Predictions of a model fitted to DFT for known or invented materials (not simulated directly).

## (001)-oriented As2SnZn surface (I-42d, #122)
ML-r2SCAN results
tensile surface stress averaged over directions: 0.8 N/m

## C4H8CuO6 (R-3m, #166)
ML-r2SCAN results
highest phonon frequency: 3438 cm-1

## Ba2CuGe (P4/mmm, #123)
ML-r2SCAN results
cohesive energy with spin-orbit coupling: 3.2 eV/atom

## CaSrTe2 (R-3m, #166)
ML-r²SCAN+rVV10 and r²SCAN results
strongest infrared line's intensity: 479 km/mol

## Ba2ScTaO6 (Fm-3m), N on O's site
ML-DD-RSH-CAM results
remark: further charges may be stable
transition level below conduction band (0/-1): 3.2 eV

## C6H7CdAt2NO (P-1)
ML-r²SCAN+rVV10 results
predicted band gap with spin-orbit coupling: 2.3 eV

## Cr2O13V4 (P21/c, #14)
ML-r2SCAN results
predicted band gap with spin-orbit coupling: 1.7 eV

## BCuSTe (I212121, #24)
ML-r²SCAN + spin-orbit coupling results
conduction spin splitting: 0 meV

## CrLa8Mo3O24Zn4 (P-1, #2)
ML-r²SCAN+U results
magnon bandwidth: 15 meV

## GeLa2Pt4Si3 (P-4m2, #115)
ML-r2SCAN results
reflectance (dip in reflectance): 38 %

## Ga13LaSe21 (P3, #143)
ML-r²SCAN+rVV10 results
Young's modulus: 48 GPa

## C10H10N8 (P21/c)
ML-r2SCAN results
hole Frohlich coupling: 3

## MgNa2Si (P63/mmc, #194)
ML-r2SCAN results
widest phonon gap: 8 cm-1

## PtRu7 (Fm-3m, #225), neutral vacancy on the platinum sublattice, Pt-rich chemical potentials
ML-r2SCAN results
unrelaxed formation energy: 3.1 eV

## AgGa2Se4 (I-4, #82)
ML-r²SCAN+rVV10 results
sunlight absorbed by an opaque piece: 74 %

## Be4Ir2Li4Mo3Nb (I4/mmm, #139)
ML-r2SCAN results
formation energy with spin-orbit coupling: -0.2 eV/atom